Estimated by a model fitted to DFT

Mo-terminated CuAl2-structured Mo<sub>2</sub>B(001)–Pb(001) interface; estimated r2SCAN+rVV10 (remark: this method has passed no lab check, and failed one on pairs that react); interfacial cleavage energy: 2.2 J/m2
Be(0001) on ZrO2(210) (polar orthorhombic hafnia structure); estimated r2SCAN+rVV10 (remark: this method failed a lab check: a work of adhesion's change between two substrates); interfacial cleavage energy: 1.2 J/m2
film of tetragonal FePt(101) on tetragonal SrCu<sub>2</sub>O<sub>2</sub>(100); estimated r2SCAN+rVV10 (remark: this method failed a lab check: work of separation); work of separation (WoS): 1.4 J/m2
film of cubic Ag<sub>2</sub>O(110) on perovskite LaLuO<sub>3</sub>(100); estimated r2SCAN+rVV10; work of separation (WoS): 1.5 J/m2
film of rhombohedral Sb<sub>2</sub>Te<sub>3</sub>(0001) on orthorhombic BaGeO<sub>3</sub>(001); estimated r2SCAN+rVV10; work of separation (WoS): 0.3 J/m2
film of tetragonal CoPt(101) on β-WP<sub>2</sub>(010); estimated r2SCAN+rVV10; work of separation (WoS): 2.5 J/m2
film of hexagonal NdGa<sub>2</sub>(0001) on hexagonal CdSe(10-10); estimated r2SCAN+rVV10 (remark: this method failed a lab check: work of separation); work of separation (WoS): 1.7 J/m2
Fm-3m BaO(100) on Pnnm OsP2(101); estimated r2SCAN+rVV10; work of separation (WoS): 0.8 J/m2
film of cubic GaAs(110) on L-Mg<sub>2</sub>NF(001); estimated r2SCAN+rVV10; work of separation (WoS): 0.5 J/m2
film of fcc Pd(110) on cubic ZrRu(110); estimated r2SCAN+rVV10; work of separation (WoS): 4.4 J/m2
B-type pentoxide-structured Nb<sub>2</sub>O<sub>5</sub>(110)–CuZn(110) interface; estimated r2SCAN+rVV10 (remark: this method failed a lab check: a work of adhesion's change between two substrates); interfacial cleavage energy: 0.9 J/m2
film of hexagonal MoC(11-20) on tetragonal BaAl<sub>2</sub>Te<sub>4</sub>(100); estimated r2SCAN+rVV10 (remark: this method failed a lab check: work of separation); work of separation (WoS): 1.2 J/m2
film of β-Mn-type Mo<sub>3</sub>Al<sub>2</sub>C(110) on half-Heusler LiZnP(110); estimated r2SCAN+rVV10 (remark: this method failed a lab check: work of separation); work of separation (WoS): 2 J/m2
C2/m Pt3Si(11-1) on Pn-3m SiC2N4(100); estimated r2SCAN+rVV10 (remark: this method failed a lab check: work of separation); work of separation (WoS): 0.8 J/m2
Fm-3m Co2MnGe(110) on C2/m Pt3Si(10-1); estimated r2SCAN+rVV10; work of separation (WoS): 3.4 J/m2
film of Heusler Co<sub>2</sub>FeSi(111) on CsCl-type LiTl(110); estimated r2SCAN+rVV10; work of separation (WoS): 2.4 J/m2
film of TaN(11-20) [P-6m2] on tetragonal TiGa<sub>3</sub>(112); estimated r2SCAN+rVV10; work of separation (WoS): 3.3 J/m2
film of fcc Cu(100) on trigonal Co<sub>2</sub>AlSi<sub>2</sub>(11-20); estimated r2SCAN+rVV10; work of separation (WoS): 3.1 J/m2
film of hexagonal Ta<sub>5</sub>N<sub>6</sub>(0001) on hexagonal Ru(10-11); estimated r2SCAN+rVV10; work of separation (WoS): 3.3 J/m2
Im-3m W(100) on P21/c La2SiO5(010); estimated r2SCAN+rVV10 (remark: this method failed a lab check: work of separation); work of separation (WoS): 1.6 J/m2
film of antifluorite Rh<sub>2</sub>P(111) on hexagonal CuS(0001); estimated r2SCAN+rVV10; work of separation (WoS): 2.2 J/m2
Rh(001) on Sr-ended SrHfO3(010) (orthorhombic perovskite structure); estimated r2SCAN+rVV10 (remark: this method failed a lab check: a work of adhesion's change between two substrates); interfacial cleavage energy: 1.3 J/m2
film of tetragonal TaP(001) on cubic VN(100); estimated r2SCAN+rVV10; work of separation (WoS): 3.6 J/m2
aluminium diboride-structured ScB<sub>2</sub>(10−11)–Bi(0001) interface; estimated r2SCAN+rVV10 (remark: this method has passed no lab check, and failed one on pairs that react); interfacial cleavage energy: 1.2 J/m2